Machine-learning estimates for possibly hypothetical materials

ML-r²SCAN run on Na2Hf2O5 (sodium hafnium oxide) (space group P-6m2), (11-20) surface finished: ionization energy = 5.14 eV
ML-r²SCAN run on intermetallic GaMgAg4In2 (space group R-3m) finished: plasma frequency = 7.33 eV
ML-HSE06 run on ZnZrN2 (zinc zirconium nitride) (space group P3m1), point defect v_N (remark: further charges may be stable) finished: transition level above valence band (+1/0) = 2.70 eV
ML-r²SCAN run on Cr5Ga2P (space group I4/mcm), neutral P vacancy, P-rich finished: formation energy = 3.11 eV
ML-r²SCAN run on Na2Al2AsPt2 (space group P3m1) finished: estimated band gap = 0.00 eV
ML-r²SCAN run on intermetallic Zr6Ru5Pt (space group Immm) finished: plasma frequency = 4.25 eV
ML-r2SCAN+U run on Cu2MoO4 (copper molybdenum oxide) (space group Cmc2_1), (130) surface finished: ionization energy = 5.78 eV
ML-r2SCAN with HSE06 band edges run on double perovskite WMgGdNaO6, point defect v_O (remark: further charges may be stable) finished: transition level above valence band (0/-1) = 4.57 eV